Neural-network predictions for known or invented materials (not first-principles results):

CdCl6Hg2 (space group #148) / ML-r2SCAN+U+rVV10 and HSE06 / refraction index 1.87